Surrogate-model predictions

We ran surrogate r2SCAN+rVV10 on α-W(100) on CaF2-type NiSi<sub>2</sub>(111) and found that its work of separation is 4.8 J m⁻².

We ran surrogate r2SCAN+rVV10 on cubic Laves phase YRh<sub>2</sub>(110) on trigonal Ag<sub>2</sub>F(01-11) and found that its work of separation is 2.85 J m⁻².